A fitted model's guesses for known or invented materials.

[ML-r2SCAN+rVV10 on a learned potential's paths] monoclinic Ru₂HfSe₆ in No. 12, migration of the Ru vacancy, ion charge: 2, path: the easiest: migration energy ΔEm = 1.99 eV
[ML-HSE06 on a learned potential's paths] hexagonal ReMo₄TaS₁₂ in No. 174, migration of the Re vacancy, ion charge: 2, path: the easiest: migration energy ΔEm = 2.47 eV
[ML-r2SCAN on a learned potential's paths] rhombohedral PtNi₈Ca₃ in No. 166, Niᵢ diffusion, path: the easiest: migration energy ΔEm = 0.55 eV
[ML-HSE06 on a learned potential's paths] monoclinic LuYO₃ in No. 8, migration of the Y vacancy, ion charge: 3, path: the easiest: migration energy ΔEm = 2.44 eV
[ML-r2SCAN+U on a learned potential's paths] tetragonal nickel cobaltite in No. 135, migration of the Ni vacancy, ion charge: 2, path: the easiest: migration energy ΔEm = 0.95 eV
[ML-r2SCAN on a learned potential's paths] zinc-blende boron nitride, migration of the N vacancy, ion charge: -3, path: the easiest: migration energy ΔEm = 4.60 eV
[ML-r2SCAN+rVV10 on a learned potential's paths] rhombohedral germanium monoxide in No. 160, migration of the Ge vacancy, ion charge: 2, path: the easiest: migration energy ΔEm = 0.75 eV
[ML-HSE06 on a learned potential's paths] trigonal Sr₂RaP₂ in No. 164, migration of the P vacancy, path: the easiest: migration energy ΔEm = 1.48 eV
[ML-r2SCAN+rVV10 on a learned potential's paths] Sr6Zn4Sn3O7 in Pm-3m, O migration by the interstitial mechanism, path: the easiest: migration energy ΔEm = 0.85 eV
[ML-HSE06 on a learned potential's paths] SrLu2O4 in Cmcm, Sr migration by the vacancy mechanism, charge: 2, path: the easiest: migration energy ΔEm = 1.18 eV
[ML-r2SCAN on a learned potential's paths] orthorhombic PtPdNiMn in No. 47, Ptᵢ diffusion, path: the easiest: migration energy ΔEm = 0.58 eV
[ML-r2SCAN on a learned potential's paths] cubic IrOs₃ in No. 225, Irᵢ diffusion, path: the easiest: migration energy ΔEm = 0.95 eV